# Predictions of a model fitted to DFT for possibly hypothetical materials (not first-principles results)

With ML-r²SCAN+rVV10, we obtain for a-Ga0.25Sb0.09Se0.66 (remark: a learned potential made the glass) a Young's modulus of 25 GPa.
Calculations on a (103)-oriented surface of tetragonal Co1 O7 Pb1 Si2 (I4/m) (from the bulk band edges) with ML-r²SCAN+U yield an ionization energy of 7.1 eV.
Calculations on orthorhombic Fe17 O24 Sc1 (Imm2) with ML-HSE yield an estimated band gap of 0.8 eV.
With ML-r²SCAN, we obtain for a (110)-oriented surface of tetragonal As1 Be2 Ge1 Li1 Sb2 (I-42d) an ionization energy of 4.7 eV.
With ML-HSE, we obtain for monoclinic Cl3 I4 Nb3 S1 (P2_1/m) an estimated band gap of 1.3 eV.
Calculations on cubic Li2 Na1 Sb1 (Fm-3m) with ML-r²SCAN+rVV10 yield a shear modulus of 27 GPa.
Calculations on monoclinic Cr2 N2 Nb1 (C2/m) with ML-r²SCAN yield a plasma energy in r2SCAN of 2.3 eV.
With ML-r²SCAN, we obtain for the Ga–V antisite pair in orthorhombic Ga3 Ni3 Sb2 V12 (Pmmm) (charge: 0) an energy to exchange two nearby atoms of 0.5 eV.
Calculations on a-Hf0.59Zr0.26Al0.08Ta0.07O1.995 with ML-r²SCAN+rVV10 (remark: a learned potential made the glass) yield a density of 8.0 g/cm³.
Calculations on PbHfO3/Ba0.5Sr0.5HfO3 on Sr0.5Pb0.5SnO3(001) with an ML model of a dielectric-dependent hybrid + SOC (remark: this method failed a lab check) yield an electron barrier from the first layer into the second of 1.4 eV.
With ML-r²SCAN+rVV10, we obtain for trigonal Cd1 Cl6 Ir1 Rb1 (P312) a hole mass of 8 m_e.
Calculations on a (311)-oriented surface of cubic As1 Rh1 Zr1 (F-43m) with ML-r²SCAN yield a surface energy of 1.9 J/m2.
With ML-r²SCAN, we obtain for Fe2Ir2H (Pmmm) an estimated band gap of 0.0 eV.
Calculations on TiMnIrZn (F-43m) with ML-r²SCAN yield a formation energy of -0.5 eV/atom.
With ML-r²SCAN, we obtain for monoclinic Ag1 Au3 In1 (P2_1/m) a bulk modulus of 118 GPa.
Calculations on a (01-12)-oriented surface of rhombohedral Mn1 O6 Pt1 Rh2 (R3) with ML-r²SCAN+U yield an ionization energy of 5.2 eV.
With ML-HSE, we obtain for monoclinic C3 N6 Sm2 (C2/m) an electronic permittivity of 4.1.
Calculations on orthorhombic Mg2 O1 S1 (Ibam) with ML-r²SCAN (remark: without LO-TO splitting) yield a highest zone-center phonon frequency of 578 cm-1.
Calculations on loellingite FeAs2(101) contacted by cubic Fe(100) with ML-r²SCAN+rVV10 with HSE06 band edges (remark: this method failed a lab check) yield an electron barrier of 0.7 eV.
With ML-r²SCAN, we obtain for NbMnRh6 (P4/mmm) a plasma frequency of 4.7 eV.
Calculations on a (011)-oriented surface of triclinic C13H10CdFNO5 (P-1) (from the bulk band edges) with ML-HSE yield an ionization energy of 7.0 eV.
Calculations on triclinic Ge11 O48 Sn12 Te1 (P-1) with ML-HSE yield a formation energy of -1.6 eV/atom.
With ML-r²SCAN, we obtain for Al in dilute solid solution in hexagonal zirconium (P6_3/mmc) a heat of solution from its element of -0.8 eV.
With ML-r²SCAN, we obtain for CaLa4Mg12Ga (F-43m) a formation energy of -0.2 eV/atom.
With ML-r²SCAN, we obtain for monoclinic Fe8 La8 Mn1 Pt3 (C2/m) a formation energy of -0.2 eV/atom.
Calculations on a (114)-oriented surface of tetragonal Al5 Ga3 Sr2 (P-4m2) with ML-r²SCAN yield a surface energy of 0.8 J/m2.
Calculations on FeSi-type chromium monosilicide with ML-r²SCAN yield a shear modulus of 118 GPa.
Calculations on In on Ca's site in CaH2 (Pnma) (in the growth that favours it most) with ML-r²SCAN with HSE06 band edges (remark: further charges may be stable) yield a formation energy with Fermi level in mid gap of 2.6 eV.
With ML-r²SCAN, we obtain for a (111)-oriented surface of cubic Nb1 Ni3 (Pm-3m) a surface energy of 1.9 J/m2.
Calculations on La3Mg3Ir (Fd-3m) with ML-r²SCAN yield a formation energy of -0.4 eV/atom.
Calculations on monoclinic Al1 Li5 S4 (P2_1/m) with ML-r²SCAN yield an electronic permittivity of 3.9.
Calculations on MgIr2Se4 (Fd-3m) with ML-HSE06, on the structure from r²SCAN yield an electronic permittivity in HSE06 of 10.